compound, symmetry, theory, result
Ti2Ga2O7, "I4/m, #87", ML-HSE06, estimated band gap 4.28 eV
amorphous Ge39Sb9S52, -, an ML model of a learned potential, density 3.62 g/cm³